Machine-learning estimates, not calculations

With ML-estimated HSE06, we obtain for a complex of a single Ga atom replacing La and substitutional Si on the La site at nearest-neighbour separation in hexagonal La2O3 a binding energy of the complex formed via Ga_La(-2) + Si_La(-1) → Ga_La–Si_La(-3) of 0.44 eV.

With ML-estimated HSE06, we obtain for the 1NN complex of the La-on-Ga substitution with Na substituting for Ga in zinc-blende GaP a binding energy (positive if they attract) (Fermi level at the valence band's top) of 0.34 eV.

With ML-predicted HSE06, we obtain for scandium substituting for gallium paired with tungsten on the zinc site in InGaZnO4 in P2/m (an ordered alloy) an association energy for Sc_Ga(0) + W_Zn(+2) → Sc_Ga–W_Zn(+2) of 0.07 eV.

Calculations on the Sc_Cd-Si_Cd complex in sphalerite-type CdTe with ML-HSE06 yield a E_B (neutral) of 0.2 eV.

With ML-estimated HSE06, we obtain for Li on the Si site paired with Nb at a Si site in α-quartz SiO2 in P3221 a neutral binding energy of 5.13 eV.

Calculations on a Co interstitial beside Si substituting for Ga in zinc-blende GaAs with ML-predicted HSE06 yield an energy lowering upon pairing, Si_Ga(+1) + Co_i(+1) + 2 e⁻ → Si_Ga–Co_i(0) of -0.2 eV.

With ML-predicted HSE06, we obtain for the 1NN complex of a single Zn vacancy with substitutional Y on the Zn site in wurtzite ZnO an energy lowering upon pairing, Y_Zn(+1) + v_Zn(-2) → Y_Zn–v_Zn(-1) of 1.29 eV.

With ML-estimated HSE06, we obtain for the H_i defect with the Cu_i defect as its nearest neighbour in c-Si a complex binding energy with E_F at the conduction band's bottom of 1.18 eV.

With surrogate HSE06, we obtain for the nearest-neighbour pair of a vacancy left by a missing O atom and Sb occupying one Hf site in Hf0.5Zr0.5O2 in hafnia's polar orthorhombic form, with Hf and Zr in alternate (001) planes a fixed-charge binding energy for Sb_Hf(+1) + v_O(+2) → Sb_Hf–v_O(+3) of 0.09 eV.

With ML-estimated HSE06, we obtain for a vacant O site next to the Na-on-Ge substitution in alpha-quartz GeO2 a charge-conserving binding energy for Na_Ge(-1) + v_O(+2) → Na_Ge–v_O(+1) of 3.6 eV.

With estimated HSE06, we obtain for a nearest-neighbor pair of a F interstitial and a Cr atom occupying a C site in 4H-SiC in P63mc a complex binding energy for total charge 0 of 1.42 eV.

With ML-estimated HSE06, we obtain for the Cl_O-Mg_Ti pair in rutile TiO2 a binding energy for Cl_O(+1) + Mg_Ti(-2) → Cl_O–Mg_Ti(-1) of 0.32 eV.